Throughout this document, values are a machine-learned model's estimates of what the named functional would produce, not calculations or measurements. Some random noise has been added.

[ML-r2SCAN] The best-site segregation energy (interface minus semiconductor interior) for substitutional B on the Si site sitting between the Ag film and the SiGe(001) surface (remark: an idealized interface) is 0.51 eV.
Checked the ML-HSE06 pair binding energy for silicon with the W-on-Si substitution sitting right next to one Zr atom in an interstitial position (remark: all defects neutral) and got about 2.3 eV.
In this work, the binding energy (energy released when two neutral defects form a neutral pair) for one Ru atom in place of a host Si atom next to substitutional W on the Ge site in SiGe, ordered as zinc blende (the real alloy is random) at the ML-HSE06 level is 1.1 eV.
The ML-r2SCAN segregation energy (best interface site versus semiconductor bulk, negative values favour pile-up) for an extra Au atom between lattice sites at the buried interface of YNi-covered Si(001) (remark: an idealized interface) is about -3.51 eV.
The entry for the first-neighbour pair formed by one Se atom in place of a host O atom and the Ni_i defect in monoclinic ZrO2 records the ML-HSE06 binding energy (drop in energy from two distant neutral defects to one neutral pair) as -0.6 eV.
The ML-HSE06 binding energy (separated minus paired, all defects neutral) for the 1NN complex of As at a site normally held by Mo with the As-on-Mo substitution in monolayer MoS2 is 0.7 eV.
ML-HSE06 | one H atom in an interstitial position as a nearest neighbour of Sr substituting for Al in α-Al2O3 (remark: all defects neutral) | binding energy | about 6.0 eV
The ML-HSE06 value of the association energy (energy released on pairing, with all species neutral) for hexagonal La2O3 with the Cl_i defect sitting right next to interstitial Ti is about 4.2 eV.
We report the ML-HSE06 binding energy (energy released when two neutral defects form a neutral pair) for an extra C atom between lattice sites and an interstitial Co atom side by side in SiGe (F-43m) as 1.4 eV.
